Estimates, from a fitted model

Columns: ML-estimated in-plane lattice constant [ångströms]; ML-estimated total thermal conductivity [W/(m K)]
I4/mmm KLiZnTe2 is 4.589 0.99
I-4 Li2NiSnSe4 is 6.32 1.84
R-3m KPrSe1.98S0.02 is 4.332 2.29
P4/nmm YBrO is 3.855 3.87
I4/mcm Ca5Si0.98P0.02B2 is 8.65 1.86
P-43n Ca4Be3Se3SO12 is 8.60 1.92
R-3c LaTi2AgS6 is 7.34 0.64
R-3 Gd7CoRh12 is 8.02 12.2
Fd-3m CdSb2O4 is 9.88 1.82
R-3c K2ZnGe4N4 is 10.86 3.07
P6/mmm SmHg2 is 4.918 15.0
R-3 AuH6N3O12 is 9.68 1.51
F-43m TiCoSb0.9Sn0.1 is 6.023 14.6
I4/mmm Y0.25Ca0.75Co1.235Ir0.665As2 is 4.884 8.4
F-43m Mn12Co17O29 is 4.836 6.3
Fm-3m Co2MnSn0.6Sb0.4 is 5.978 32.7
P-62m YbZnSi is 4.860 7.4
Im-3m Eu0.94Ca0.06 is 7.03 1.13
I-42m Li2Ca0.3Zn0.7GeO4 is 6.174 3.83
F-43m Hg4MnGa2Te8 is 7.33 0.76
Fm-3m Yb6Mn23 is 6.49 4.43
I4/mcm Sn1.84Al0.16Pt is 7.15 18.7
R3 Co2Ge3S3 is 7.54 10.8
P4/n Ho9Sb5O5 is 6.53 1.94
Fm-3m Cu0.85Pb0.15 is 6.56 53
I4/mmm NdFe2Si2 is 3.977 13.9
P4_2/nnm AlCo2Zn10 is 8.46 32.3
P3_121 Na2O4SiPb is 8.07 1.70
P-6 CsCdNdO3 is 5.783 1.40
Pa-3 ZnTe2 is 7.29 1.63
Pm-3m PbCo3C is 3.914 8.9
P6_3/mmc Na6K3LaSb4 is 7.36 1.09